Learned estimates of DFT results for possibly hypothetical materials

Crystal, Symmetry, System, Method, Remark, (0/-) charge transition level above the VBM [eV]
Mg2P4SiSn, I-4, point defect Ga_Sn, ML-DD-RSH-CAM, further charges may be stable, 0.29